Estimates only: a machine-learned model predicted what each named method would give, and no value below is a calculation or measurement. Some random noise has been added.

Turning to substitutional B at the interface of Sb on SiGe(110) (remark: an idealized interface), the ML-estimated DFT-r2SCAN segregation energy (final minus initial energy as the dopant leaves the semiconductor interior for the best interface site) amounts to -0.7 eV.
Within the ML-estimated DFT-HSE06 approximation, the binding energy (positive if they attract) (between neutral defects) for Cu on Si's site next to Pd on Si's site in diamond cubic Si (Fd-3m) takes the value 0.8 eV.
The table lists the ML-estimated DFT-HSE06 binding energy (energy cost of separating the pair) for neutral pair from neutral constituents for a defect pair of a copper interstitial and an yttrium substitutional (Cu(i)–Y(Ge)) in α-Ge as 2.5 eV.
[ML-estimated DFT-r2SCAN] The work of separation (relaxed separated slabs minus the joined interface, per unit area, with the impurity on its preferred side) for NiAl(110) on Sc-terminated aluminium diboride-structured ScB2(11-21) with a sheet density of 1.1e15 F atoms per cm² trapped beneath the film (remark: not checked against measurements) is about 0.41 J/m^2.
We report the ML-estimated DFT-HSE06 interstitial binding energy (relative to the existing neutral cluster and a distant neutral interstitial, positive if bound) for the complex formed when one Ta atom in an interstitial position joins a vacancy whose nearest neighbours include two Ga in α-Ge as about 2.9 eV.
Density functional theory with ML-estimated DFT-r2SCAN puts the work of adhesion (energy per area to part the interface into relaxed surfaces, leaving the impurity where the energy is lower) for Pt3Sn(111) bonded to litharge-structured PbO(001) with 4.4e14 atoms/cm² of Mn in between (remark: not checked against measurements) at 0.81 J/m^2.
Note that the ML-estimated DFT-HSE06 neutral binding energy (referenced to the two isolated neutral defects, positive if pairing is favoured) for a pair of adjacent defects in single-layer WS2 comprising H on the S sublattice and a single W vacancy is 1.94 eV.
The predicted interfacial dopant segregation energy for one Cr atom in an interstitial position placed at the ReSi-on-SiGe(001) interface (remark: an idealized interface), using ML-estimated DFT-r2SCAN, is about -1.5 eV.
For the B_Ti-V_Ti associate in rutile TiO2 (P4_2/mnm, tetragonal), the binding energy E_b (isolated defects minus complex) for neutral pair from neutral constituents at the ML-estimated DFT-HSE06 level of theory is about -0.7 eV.
